Estimates, from a fitted model

For each compound: ML-estimated formation enthalpy [eV atom⁻¹]; ML-estimated room-temperature thermal conductivity [W/(m K)]; ML-estimated melting point [kelvin]; ML-estimated compression modulus [GPa]; ML-estimated Debye temperature [kelvins]
tetragonal BeCu3O4 (P4/mmm) -1.3 7.5 1500 130 413
Mg0.959Ni0.041S -1.7 5.3 2000 75 536
PPd2 -0.52 15 1200 150 199
trisilver arsenide (Ag3As) 0.03 21 920 90 195
CoRhSb -0.29 14 1400 170 303
Au3Sr -0.50 34 1400 78 170
hexagonal Au5Si (P6/mmm) 0.01 38 990 140 148
Ag13Os4 0.38 26 1300 140 235